Predictions of a model fitted to DFT for materials that may not exist (not simulated directly):

We ran ML-HSE06+SOC on the SiGe (Ge content 37.5%)/SiGe (Ge content 31.25%) heterojunction, strained to GaAs (110) (remark: this method failed a lab check) and found that its hole barrier from the first layer into the second is 0.04 eV.

When the HgMgS (Hg content 43.75%)/ZnCdS (Zn content 43.75%) heterojunction, strained to GaAs (001) is calculated with ML-HSE06+SOC (remark: this method failed a lab check), the hole barrier from the first layer into the second is -0.01 eV.

When the Hg0.0625Zn0.9375Se0.1875Te0.8125/gallium antimonide heterojunction, strained to AlAs0.375Sb0.625 (001) is calculated with ML-HSE06+SOC (remark: this method failed a lab check), the hole barrier from the first layer into the second is -0.84 eV.

When Zn0.625Mg0.375S0.875Se0.125/ZnSe0.625Te0.375 on GaAs(001) is calculated with ML-HSE06+SOC (remark: this method failed a lab check), the hole barrier from the first layer into the second is -1.42 eV.

When the ZnCdTe (Zn content 62.5%)/Hg0.3125Zn0.4375Cd0.125Mg0.125Te heterojunction, strained to GaSb (001) is calculated with ML-HSE06+SOC (remark: this method failed a lab check), the hole barrier from the first layer into the second is -0.12 eV.

When the ZnSeTe (Te content 31.25%)/gallium arsenide heterojunction, strained to GaAs (001) is calculated with ML-HSE06+SOC (remark: this method failed a lab check), the hole barrier from the first layer into the second is -0.33 eV.

When the Al0.0625Ga0.9375As0.375P0.625/Al0.3125Ga0.6875As0.75P0.25 heterojunction, strained to Ge (110) is calculated with ML-HSE06+SOC (remark: this method failed a lab check), the hole barrier from the first layer into the second is 0.02 eV.

We ran ML-HSE06+SOC on the ZnCdTe (Zn content 50%)/CdMgTe (Cd content 12.5%) heterojunction, strained to MgTe (001) (remark: this method failed a lab check) and found that its hole barrier from the first layer into the second is 0.69 eV.

We ran ML-HSE06+SOC on the Zn0.75Mg0.25S0.8125Te0.1875/ZnS0.6875Se0.0625Te0.25 heterojunction, strained to Al0.5625Ga0.4375P (001) (remark: this method failed a lab check) and found that its hole barrier from the first layer into the second is -0.32 eV.

We ran ML-HSE06+SOC on the InGaAs (In content 25%)/aluminum phosphide heterojunction, strained to Al0.1875Ga0.8125P (001) (remark: this method failed a lab check) and found that its hole barrier from the first layer into the second is 1.44 eV.

We ran ML-HSE06+SOC on the silicon/Si0.46875Ge0.4375Sn0.09375 heterojunction, strained to Si0.5Ge0.5 (001) (remark: this method failed a lab check) and found that its hole barrier from the first layer into the second is -0.53 eV.

We ran ML-HSE06+SOC on the aluminum antimonide/In0.5Al0.5As0.0625Sb0.9375 heterojunction, strained to InP (110) (remark: this method failed a lab check) and found that its hole barrier from the first layer into the second is -0.32 eV.